compound  space group  theory  remark  result
Cr2Si2B4Mo  P-6m2, hexagonal  ML-DFT-r2SCAN  -  formation energy per atom -0.23 eV per atom
SnF3(100) contacted by NbIr(110)  -  ML-r2SCAN+rVV10 with HSE06 band edges  this method failed a lab check  Schottky barrier to the conduction band 1.19 eV